# Machine-learning estimates for real and hypothetical materials (not simulated directly)

According to an ML model of the study of a defect (r²SCAN, against HSE06's band edges), an interstitial magnesium atom (Mg_i) in AgCu2AsS4 [#121] (remark: further charges may be stable) has a ΔH_f of the defect at E_F = E_VBM + E_g/2 in its most favorable growth limit of 2.62 eV.
According to an ML model of the study of a defect (r²SCAN+rVV10, against HSE06's band edges), an interstitial aluminum atom (Al_i) in FeSe2 [#113] (remark: further charges may be stable) has a ΔH_f of the defect at E_F = E_VBM + E_g/2 in its most favorable growth limit of 2.37 eV.
According to ML-r²SCAN with HSE06 band edges, an indium dopant on a zinc site (InZn) in ZnAu2F8 [#14] (in the growth that favours it most) (remark: further charges may be stable) has a formation energy for E_F in the middle of the band gap of 0.46 eV.
According to ML-r²SCAN with HSE06 band edges, a platinum dopant on a strontium site (PtSr) in Sr3GeS4 [#47] (in the growth that favours it most) (remark: further charges may be stable) has a formation energy for E_F in the middle of the band gap of 1.52 eV.
According to ML-r²SCAN with HSE06 band edges, an oxygen interstitial (O_i) in Sb2C2O9 [#60] (in the growth that favours it most) (remark: further charges may be stable) has a formation energy for E_F in the middle of the band gap of 2.99 eV.
At the ML model of the study of a defect (r²SCAN, against HSE06's band edges) level, an interstitial hydrogen atom (H_i) in Ca2Ge7O16 [#117] (remark: further charges may be stable) shows a ΔH_f of the defect at E_F = E_VBM + E_g/2 in its most favorable growth limit of 0.05 eV.
At the ML-r²SCAN+rVV10 with HSE06 band edges level, a chlorine monovacancy (VCl) in Mg2BrCl3 [#166] (in the growth that favours it most) (remark: further charges may be stable) shows a formation energy for E_F in the middle of the band gap of 0.49 eV.
At the ML-r²SCAN with HSE06 band edges level, an oxygen interstitial (O_i) in Zr7GeTe2O14 [#4] (in the growth that favours it most) (remark: further charges may be stable) shows a formation energy for E_F in the middle of the band gap of 1.47 eV.
According to ML-r²SCAN with HSE06 band edges, a nickel dopant on a copper site (NiCu) in Cu2InAlS4 [#121] (in the growth that favours it most) (remark: further charges may be stable) has a formation energy for E_F in the middle of the band gap of 0.41 eV.
According to ML-r²SCAN+rVV10 with HSE06 band edges, a magnesium dopant on an indium site (MgIn) in InB2Sb3 [#9] (in the growth that favours it most) (remark: further charges may be stable) has a formation energy for E_F in the middle of the band gap of 0.17 eV.
According to an ML model of the study of a defect (r²SCAN, against HSE06's band edges, with one trapped carrier's self-interaction removed), a potassium dopant on a barium site (KBa) in Ba3PtZrSe2S4 [#9] (remark: further charges may be stable) has a ΔH_f of the defect at E_F = E_VBM + E_g/2 in its most favorable growth limit of 0.03 eV.
At the ML-r²SCAN+rVV10 with HSE06 band edges level, V on Cd's site in MgCdTe2 [P3m1] (in the growth that favours it most) (remark: further charges may be stable) shows a formation energy for E_F in the middle of the band gap of 1.18 eV.
At the ML model of the study of a defect (r²SCAN+rVV10, against HSE06's band edges) level, an interstitial hydrogen atom (H_i) in K2PdAs2 [#63] (remark: further charges may be stable) shows a ΔH_f of the defect at E_F = E_VBM + E_g/2 in its most favorable growth limit of 1.31 eV.
According to ML-r²SCAN with HSE06 band edges, an interstitial chlorine atom (Cl_i) in Be2Ge2As3P [#5] (in the growth that favours it most) (remark: further charges may be stable) has a formation energy for E_F in the middle of the band gap of 4.24 eV.
According to an ML model of the study of a defect (r²SCAN, against HSE06's band edges), interstitial H in MgZnTe2 [I-42d] (remark: further charges may be stable) has a ΔH_f of the defect at E_F = E_VBM + E_g/2 in its most favorable growth limit of 1.90 eV.
According to ML-r²SCAN+rVV10 with HSE06 band edges, a fluorine dopant on a selenium site (FSe) in Ga2Se3 [#109] (in the growth that favours it most) (remark: further charges may be stable) has a formation energy for E_F in the middle of the band gap of 1.45 eV.
At the ML-r²SCAN with HSE06 band edges level, Ta on Sc's site in BaSc2Si3O10 [P21/m] (in the growth that favours it most) (remark: further charges may be stable) shows a formation energy for E_F in the middle of the band gap of -0.53 eV.
At the ML-r²SCAN with HSE06 band edges level, a strontium-on-zinc antisite (SrZn) in SrZnAsF [#129] (in the growth that favours it most) (remark: further charges may be stable) shows a formation energy for E_F in the middle of the band gap of 2.55 eV.
According to ML-r²SCAN+rVV10 with HSE06 band edges, a sulfur-on-magnesium antisite (SMg) in RbCuMgS2 [#67] (in the growth that favours it most) (remark: further charges may be stable) has a formation energy for E_F in the middle of the band gap of 1.82 eV.
At the ML model of the study of a defect (r²SCAN, against HSE06's band edges) level, interstitial H in Ca2MgWO6 [P21/c] (remark: further charges may be stable) shows a ΔH_f of the defect at E_F = E_VBM + E_g/2 in its most favorable growth limit of 0.26 eV.
At the ML model of the study of a defect (r²SCAN+rVV10, against HSE06's band edges) level, an interstitial nickel atom (Ni_i) in AgCu9Be5Si5Te20 [#82] (remark: further charges may be stable) shows a ΔH_f of the defect at E_F = E_VBM + E_g/2 in its most favorable growth limit of 1.46 eV.
According to ML-r²SCAN with HSE06 band edges, an interstitial hydrogen atom (H_i) in Lu2SiO5 [#15] (in the growth that favours it most) (remark: further charges may be stable) has a formation energy for E_F in the middle of the band gap of 1.03 eV.
According to ML-r²SCAN with HSE06 band edges, interstitial O in Sr4Rh2ZrO9 [P321] (in the growth that favours it most) (remark: further charges may be stable) has a formation energy for E_F in the middle of the band gap of 1.07 eV.
At the ML model of the study of a defect (r²SCAN, against HSE06's band edges) level, a gold dopant on a gallium site (AuGa) in Ca5Ga6O14 [#36] (remark: further charges may be stable) shows a ΔH_f of the defect at E_F = E_VBM + E_g/2 in its most favorable growth limit of 2.74 eV.